Surrogate-model predictions

At the ML-estimated r2SCAN+rVV10 level, the CsCl-type NdZn(100)/fcc Ag(110) interface shows a W_sep of 2.2 J/m².

At the ML-estimated r2SCAN+rVV10 level, the rhombohedral MgCN₂(112̄0)/hexagonal BN(0001) interface shows a W_sep of 0.3 J/m².

At the ML-estimated r2SCAN+rVV10 level, the interface between Sr(111) and wurtzite-structured AlN(101̄0) (remark: this method failed its lab check) shows a W_sep of 1.6 J/m².

At the ML-estimated r2SCAN+rVV10 level, the cubic TiW(110) [bcc (110)]/cubic Mo₃Si(100) interface shows a W_sep of 4.8 J/m².

According to ML-estimated r2SCAN+rVV10, the orthorhombic V₆Si₅(110)/cubic Si(110) interface (remark: this method failed a lab check: work of separation) has a W_sep of 3.1 J/m².

At the ML-estimated r2SCAN+rVV10 level, the orthorhombic Pd₃S(001)/cubic GaSb(110) interface (remark: this method failed a lab check: work of separation) shows a W_sep of 1.9 J/m².

At the ML-estimated r2SCAN+rVV10 level, I4/mcm Ir3Si(001) on P4132 Ta3Al2C(100) shows a W_sep of 6.1 J/m².

According to ML-estimated r2SCAN+rVV10, the hexagonal Pd₂Si(101̄0)/cubic Li₂Te(110) interface (remark: this method failed a lab check: work of separation) has a W_sep of 1.1 J/m².

According to ML-estimated r2SCAN+rVV10, Fm-3m Pd(110) on Pm-3m LaMg(110) has a W_sep of 4.4 J/m².

According to ML-estimated r2SCAN+rVV10, the L21 Co₂FeAl(100)/tetragonal ZnP₂(001) interface (remark: this method failed a lab check: work of separation) has a W_sep of 2.5 J/m².

According to ML-estimated r2SCAN+rVV10, the hexagonal Cd(101̄0)/cubic ScS(100) interface has a W_sep of 0.8 J/m².

At the ML-estimated r2SCAN+rVV10 level, the orthorhombic TiSi(001)/monoclinic NbSb₂(101̄) interface shows a W_sep of 1.6 J/m².

At the ML-estimated r2SCAN+rVV10 level, the interface between Ce(001) and antifluorite-structured Li₂O(110) (remark: this method failed a lab check: a work of adhesion's change between two substrates) shows a W_sep of 1.2 J/m².

At the ML-estimated r2SCAN+rVV10 level, Pm-3m LaMg(100) on Im-3m W(100) shows a W_sep of 3 J/m².

According to ML-estimated r2SCAN+rVV10, the cubic Mo₃Ge(100)/monoclinic Ta₂Se₃(101̄) interface has a W_sep of 1.7 J/m².

According to ML-estimated r2SCAN+rVV10, the rhombohedral CrBr₃(0001)/cubic CdSe(110) interface has a W_sep of 0.2 J/m².

According to ML-estimated r2SCAN+rVV10, the interface between Sr(111) and FeSi-structured RhSi(110) (remark: this method has passed no lab check, and failed one on pairs that react) has a W_sep of 2.2 J/m².

At the ML-estimated r2SCAN+rVV10 level, the α-Pt₂Si(112)/tetragonal BaTiO₃(110) interface (remark: this method failed a lab check: work of separation) shows a W_sep of 1.4 J/m².

At the ML-estimated r2SCAN+rVV10 level, the tetragonal Ni₃P(110)/cubic CdS(100) interface (remark: this method failed a lab check: work of separation) shows a W_sep of 1.1 J/m².

At the ML-estimated r2SCAN+rVV10 level, the C15 YRh₂(111)/tetragonal CoGa₃(111) interface shows a W_sep of 3.6 J/m².

At the ML-estimated r2SCAN+rVV10 level, the fcc Cu(110)/hexagonal Mo₂GaC(0001) interface shows a W_sep of 4.2 J/m².

According to ML-estimated r2SCAN+rVV10, P3121 BaZnO2(01-12) on F-43m LiZnP(110) has a W_sep of 1.2 J/m².

At the ML-estimated r2SCAN+rVV10 level, Rh(001) on WO2(111) (tugarinovite structure) (remark: this method has passed no lab check, and failed one on pairs that react) shows a W_sep of 2.4 J/m².

According to ML-estimated r2SCAN+rVV10, the hexagonal Pd₂Ge(101̄0)/cubic Ir(110) interface has a W_sep of 4.1 J/m².

According to ML-estimated r2SCAN+rVV10, the orthorhombic IrGe(101)/rhombohedral RbTmO₂(101̄1) interface (remark: this method failed a lab check: work of separation) has a W_sep of 0.8 J/m².

According to ML-estimated r2SCAN+rVV10, I4/mcm Nb5Ge3(101) on Cmcm Hf3AlN(001) has a W_sep of 3.9 J/m².

At the ML-estimated r2SCAN+rVV10 level, the AlB2-type YbSi₂(112̄0)/monoclinic BiSe₂(101̄) interface (remark: this method failed a lab check: work of separation) shows a W_sep of 1.1 J/m².

According to ML-estimated r2SCAN+rVV10, the hexagonal SrCuAs(0001)/rhombohedral BaTiF₆(112̄0) interface has a W_sep of 0.8 J/m².

According to ML-estimated r2SCAN+rVV10, the interface between Sr(001) and MnP-structured NiGe(210) (remark: this method has passed no lab check, and failed one on pairs that react) has a W_sep of 2 J/m².

At the ML-estimated r2SCAN+rVV10 level, the cubic Fe(111)/trigonal Ge₂As₂Te₅(0001) interface (remark: this method failed a lab check: work of separation) shows a W_sep of 2.3 J/m².

At the ML-estimated r2SCAN+rVV10 level, I4/mcm W2B(001) on P-6m2 ZrTe(11-20) shows a W_sep of 2.8 J/m².

According to ML-estimated r2SCAN+rVV10, the orthorhombic HfSi₂(021)/cubic SiGe(110) interface (remark: this method failed a lab check: work of separation) has a W_sep of 1.9 J/m².